Estimates, from a fitted model

ML-estimated energy gap [eV]
Ga2 S4 Sr1 3.98
Fe0.42Bi4.58S7 0.82
Au0.712Pt0.178Ge2.6Sb2.5 0.42
SrTa0.05Nb1.95V2O11 2.08
GaSbS3 2.13
Cu1 F1 S1 Sn1 1.85
Ba0.06Sr0.94LaCuSe3 2.09
Gd0.02Y0.98O0.7H1.6 2.80
O8 Se1 Sr1 V2 2.44
Ba2 Mo1 O6 Sc1 1.17
Bi4 Hg1 O7 2.55
SmTeO [Cmce] 0.99
Ni1 O4 P2 3.73
AgAlIn4Te8 0.93
Ta0.9Sb0.1S0.89Br 0.71
Ce1 S3 Sb1 1.31
Na1 Sb1 Sc6 Se9 Te2 0.91
Na1 P1 Rb1 S4 3.17
Rb0.42Cs0.58PbI3 1.96
ZnHg3Se0.1S1.9Cl4 2.52
CsSmCdSe0.75Te2.25 1.86
Mn0.3Fe1.7O3 1.88
Cl4 K2 Se1 [No. 123] 2.57
LaSe0.05S0.95O 2.46
ScLi0.4Cu0.6Ca0.01O2 3.89
Tl2SiO3 3.24
Ag4PbSe3 0.61
Br1 S8 Si2 Tb3 2.89
Sr5O4S 4.31
MnN2Hf1.9Ge0.1S2 2.08
La3CuAlS6.9O0.1 2.53
Eu0.94Sr0.06AsP 0.79